1. K$_{2}$CaTi$_{2}$Te$_{2}$O$_{12}$ (Pmn2$_{1}$, #31): ML-r2SCAN, quasi-harmonic to first order r2SCAN-calculated average linear thermal expansivity at room temperature 9.2 10⁻⁶/K
2. amorphous In68Ge20W12 oxide: ML-r2SCAN+rVV10 (remark: a learned potential made the glass) E-modulus 91 GPa
3. (001) Fe$_{2}$S$_{2}$O$_{7}$ surface (P$\bar{1}$, #2): ML-r2SCAN meta-GGA ionisation energy 4.88 eV
4. ThNI (P4/nmm, #129): ML-r2SCAN meta-GGA ion-clamped dielectric constant 5.74